ML-HSE06 predicts that Ac2Be3Ga3Ag5O13 [I222] has a predicted energy band gap of 2.19 eV.
ML-HSE06 gives TiCoBrO6 [P21/m] a predicted energy band gap of 3.09 eV.
ML-HSE06 gives Sn4Se9 [C2/m] a predicted energy band gap of 0.80 eV.
ML-HSE06+D3 predicts that KInAl2As2Te2 [R3m] has a predicted energy band gap of 1.36 eV.
ML-HSE06 predicts that NaCaHoSbF11 [P2] (remark: 4f levels left out) has a predicted energy band gap of 7.64 eV.
ML-HSE06 predicts that LaIn2GaBr6 [R3] has a predicted energy band gap of 3.55 eV.
ML-DD-RSH-CAM with spin-orbit coupling gives ScAs3Se6 [P2/m] a predicted energy band gap of 0.93 eV.
ML-G0W0 with spin-orbit coupling predicts that Ca4Be3(SeO4)F12 [P-4] has a predicted energy band gap of 9.57 eV.